Predictions of a model fitted to DFT for materials that may not exist (not first-principles results)

Q: What does ML-r2SCAN meta-GGA give for VReGaN (#187)?
A: The interband ε2 (1 eV) is 39.6.

Task: estimate the ML-r2SCAN meta-GGA result for Zr4InC2 (#166).
Answer: interband ε2 (1 eV) 28.7

Task: estimate the ML-r2SCAN meta-GGA result for Zr2Au7In (#115).
Answer: interband ε2 (1 eV) 34.3

Task: estimate the ML-r2SCAN meta-GGA result for Hf5Si3Ga (#193).
Answer: interband ε2 (1 eV) 26.7

Task: estimate the ML-r2SCAN meta-GGA result for Mn3Cr3Ga3Ge2As (#191).
Answer: interband ε2 (1 eV) 28.1

Q: What does ML-r2SCAN meta-GGA give for TiMnCrIr (#216)?
A: The interband ε2 (1 eV) is 25.5.

Q: What does ML-r2SCAN meta-GGA give for Hf2Ni3Pt (#99)?
A: The interband ε2 (1 eV) is 27.4.

Task: estimate the ML-r2SCAN meta-GGA result for Ti2CuZn5 (I4/mmm).
Answer: interband ε2 (1 eV) 28.0

Task: estimate the ML-r2SCAN meta-GGA result for Sc4InFeCoPt (#15).
Answer: interband ε2 (1 eV) 30.1

Task: estimate the ML-r²SCAN+rVV10 result for Cu2Te2S (#12).
Answer: interband ε2 (1 eV) 18.5

Task: estimate the ML-r2SCAN meta-GGA result for Zr5HgPb3 (P63/mcm).
Answer: interband ε2 (1 eV) 24.9

Q: What does ML-r2SCAN meta-GGA give for Cd2Co9Ni3Sb2 (#225)?
A: The interband ε2 (1 eV) is 41.7.

Task: estimate the ML-r2SCAN meta-GGA result for LaCr12Sb2Ru15 (#47).
Answer: interband ε2 (1 eV) 51.1

Task: estimate the ML-r2SCAN meta-GGA result for Bi2InAl2 (P4/mbm).
Answer: interband ε2 (1 eV) 70

Q: What does ML-r2SCAN meta-GGA give for YSc2Mg5 (#139)?
A: The interband ε2 (1 eV) is 31.6.

Q: What does ML-r2SCAN meta-GGA give for Gd2Cu6Sb3 (P-62m)?
A: The interband ε2 (1 eV) is 20.3.

Q: What does ML-r2SCAN meta-GGA give for Hf6Zn18NiRh3 (#227)?
A: The interband ε2 (1 eV) is 42.3.

Q: What does ML-r²SCAN+rVV10 give for PdIrSe4 (#10)?
A: The interband ε2 (1 eV) is 32.8.

Task: estimate the ML-r2SCAN meta-GGA result for YZrRuPt (F-43m).
Answer: interband ε2 (1 eV) 28.0

Task: estimate the ML-r2SCAN meta-GGA result for ScMg2Bi (#123).
Answer: interband ε2 (1 eV) 22.5

Q: What does ML-r2SCAN meta-GGA give for PdZr8 (#139)?
A: The interband ε2 (1 eV) is 49.5.

Q: What does ML-r2SCAN meta-GGA give for Rh4PtZn2Ga (#123)?
A: The interband ε2 (1 eV) is 43.5.

Task: estimate the ML-r2SCAN meta-GGA result for Sc6Mg2CN (#225).
Answer: interband ε2 (1 eV) 14.0

Task: estimate the ML-r2SCAN meta-GGA result for Hf6AlSn (P4/mmm).
Answer: interband ε2 (1 eV) 48.5